Estimates for ideal, clean interfaces

P-3m1 Sm<sub>2</sub>O<sub>2</sub>S(0001) on R-3m TlSbTe<sub>2</sub>(0001) by estimated r2SCAN+rVV10 → work of separation 0.2 J/m²
P6<sub>3</sub>/mmc Ti<sub>2</sub>AlC(0001) on Pnma BaCu<sub>2</sub>S<sub>2</sub>(101) by estimated r2SCAN+rVV10 (remark: this method failed a lab check: work of separation) → work of separation 2.8 J/m²
P-3m1 Ta<sub>2</sub>C(01-11) on R-3m MoB<sub>2</sub>(10-11) by estimated r2SCAN+rVV10 → work of separation 4.7 J/m²
Fd-3m MgCu<sub>2</sub>(111) on Pmc2<sub>1</sub> AlGaN<sub>2</sub>(100) [wurtzite (11-20)] by estimated r2SCAN+rVV10 (remark: this method failed a lab check: work of separation) → work of separation 1.8 J/m²
P-6m2 GaSe(0001) on R-3 CaSnO<sub>3</sub>(0001) by estimated r2SCAN+rVV10 → work of separation 0.4 J/m²
Fd-3m LaPt<sub>2</sub>(111) on C2/c Pd<sub>5</sub>B<sub>2</sub>(100) by estimated r2SCAN+rVV10 → work of separation 3.5 J/m²
Fm-3m ThN(111) on P-3m1 CaO<sub>2</sub>H<sub>2</sub>(0001) by estimated r2SCAN+rVV10 (remark: this method failed a lab check: work of separation) → work of separation 0.7 J/m²
P4/mmm CoPt(001) on Cmcm BaPdS<sub>2</sub>(010) by estimated r2SCAN+rVV10 (remark: this method failed a lab check: work of separation) → work of separation 2 J/m²